Surrogate-model predictions

formula	space group	case	theory	result
CaF2	Fm-3m	Zr_Ca bound to a nearest-neighbour Ca vacancy carrying total charge 0, fluorite-type	ML-estimated r2SCAN	migration barrier 2.95 eV
θ-Al2O3	-	vacancy-assisted K on Al sites (with V_Al) in charge state -5	ML-r2SCAN	migration barrier 2.87 eV
SiO2	-	C interstitial carrying total charge -2, α-quartz	surrogate r2SCAN	energy barrier for diffusion (excluding formation) 2.08 eV
ZnTe	F-43m	vacancy-mediated silicon diffusion, zinc-blende, on Zn's site, paired with a vacancy of Zn, charge -2	estimated r2SCAN	kinetic barrier to long-range diffusion 1.56 eV
HfO2	P21/c	-3 state of N in interstitial configuration, monoclinic	ML-estimated r2SCAN	rate-limiting migration barrier 2.33 eV
GaAs	-	vacancy-mediated Ta_Ga (V_Ga partner) in the -1 charge state, zinc-blende	surrogate HSE06	activation energy for migration 2.03 eV
Si	Fd-3m	Zr migration by the vacancy mechanism, diamond-cubic, on Si's site, paired with a vacancy of Si, charge -1	ML-HSE06	migration energy 2.3 eV
wurtzite ZnO	-	diffusing Ga interstitials carrying total charge +1	estimated r2SCAN	migration energy 0.74 eV
TiN	Fm-3m	Te hopping via vacancies, rock-salt, on N's site, paired with a vacancy of N	estimated r2SCAN	migration barrier 4.08 eV
Sc2O3	Ia-3	F(i)^+1, bixbyite	ML-predicted r2SCAN	energy barrier for diffusion (excluding formation) 2.16 eV
rutile SnO2	-	Fe interstitial with charge +2	ML-predicted r2SCAN	long-range migration barrier 0.62 eV
ZnSe	F-43m	vacancy-mediated As diffusion, zinc-blende, on Se's site, paired with a vacancy of Se, charge -1	ML-estimated r2SCAN	migration energy 2.29 eV